Machine-learning estimates for real and hypothetical materials (not simulated directly)

When amorphous Ga38Sb27Se19S16 is calculated with ML-r2SCAN with HSE06's shift (remark: a learned potential made the glass; this method failed a lab check), the predicted Tauc gap is 0.8 eV.
We ran ML-r2SCAN with HSE06's shift on amorphous As17Si5Te40S38 (remark: a learned potential made the glass; this method failed a lab check) and found that its predicted Tauc gap is 0.9 eV.
We ran ML-r2SCAN with HSE06's shift on amorphous Zr95Lu5 oxide (remark: a learned potential made the glass; this method failed a lab check) and found that its predicted Tauc gap is 5.1 eV.
When non-crystalline Se$_{0.57}$Ti$_{0.22}$Sb$_{0.14}$As$_{0.07}$ is calculated with ML-r2SCAN with HSE06's shift (remark: a learned potential made the glass; this method failed a lab check), the predicted Tauc gap is 1.5 eV.
We ran ML-r2SCAN with HSE06's shift on amorphous Mo58Bi42 oxide (remark: a learned potential made the glass; this method failed a lab check) and found that its predicted Tauc gap is 3.7 eV.
When amorphous Si96Nb4 oxide is calculated with ML-r2SCAN with HSE06's shift (remark: a learned potential made the glass; this method failed a lab check), the predicted Tauc gap is 5.7 eV.
When non-crystalline La$_{0.53}$Si$_{0.29}$Al$_{0.18}$O$_{1.65}$ is calculated with ML-r2SCAN with HSE06's shift (remark: a learned potential made the glass; this method failed a lab check), the predicted Tauc gap is 6.0 eV.
When amorphous B59Si21Zr20 oxynitride with 47% N is calculated with ML-r2SCAN with HSE06's shift (remark: a learned potential made the glass; this method failed a lab check), the predicted Tauc gap is 3.9 eV.
We ran ML-r2SCAN with HSE06's shift on amorphous Ge52Mo48 oxide (remark: a learned potential made the glass; this method failed a lab check) and found that its predicted Tauc gap is 4.2 eV.
We ran ML-r2SCAN with HSE06's shift on non-crystalline Te$_{0.63}$As$_{0.25}$Ga$_{0.12}$ (remark: a learned potential made the glass; this method failed a lab check) and found that its predicted Tauc gap is 0.7 eV.
We ran ML-r2SCAN with HSE06's shift on amorphous titanium-silicon (75 at.% Ti and 25 at.% Si) (remark: a learned potential made the glass; this method failed a lab check) and found that its predicted Tauc gap is 3.0 eV.
We ran ML-r2SCAN with HSE06's shift on amorphous Y48Hf42Al6In4 oxide (remark: a learned potential made the glass; this method failed a lab check) and found that its predicted Tauc gap is 5.3 eV.
We ran ML-r2SCAN with HSE06's shift on non-crystalline Al$_{0.55}$Sc$_{0.23}$La$_{0.22}$O$_x$ (remark: a learned potential made the glass; this method failed a lab check) and found that its predicted Tauc gap is 5.9 eV.
When non-crystalline Hf$_{0.7}$Nb$_{0.15}$Si$_{0.15}$O$_{2.08}$ is calculated with ML-r2SCAN with HSE06's shift (remark: a learned potential made the glass; this method failed a lab check), the predicted Tauc gap is 4.5 eV.
We ran ML-r2SCAN with HSE06's shift on non-crystalline Sb$_{0.6}$Se$_{0.18}$Te$_{0.17}$Ge$_{0.05}$ (remark: a learned potential made the glass; this method failed a lab check) and found that its predicted Tauc gap is 0.4 eV.
We ran ML-r2SCAN with HSE06's shift on non-crystalline Si$_{0.34}$Ti$_{0.33}$K$_{0.18}$Ca$_{0.15}$O$_{1.58}$ (remark: a learned potential made the glass; this method failed a lab check) and found that its predicted Tauc gap is 4.6 eV.